Estimated by a model fitted to DFT

ferroelectric orthorhombic HfO2, tin on the hafnium site paired with the vanadium interstitial
functional: ML-HSE06
binding energy Eb (neutral defects, positive = bound): 0.4 eV

monoclinic ZrO2, cobalt diffusing interstitially, charge state +3
functional: ML-estimated r²SCAN
migration barrier: 3.37 eV

β-Si3N4, iodine on the nitrogen site paired with magnesium on the silicon site (IN–MgSi)
functional: ML-estimated HSE06
binding energy Eb (I_N^{2+} + Mg_Si^{0} → (I_N-Mg_Si)^{2+}, positive = bound): 2.54 eV

wurtzite AlN (space group P63mc), Fe on Al's site next to interstitial C
functional: ML-predicted HSE06
binding energy Eb (Fe_Al^{0} + C_i^{2+} → (Fe_Al-C_i)^{2+}, positive = bound): 0.49 eV